Machine-learning estimates, not calculations

ML-estimated HSE06 gives Cl on O's site next to interstitial Zn in wurtzite ZnO (space group P63mc) a binding energy (positive if they attract) (between neutral defects) of -0.62 eV.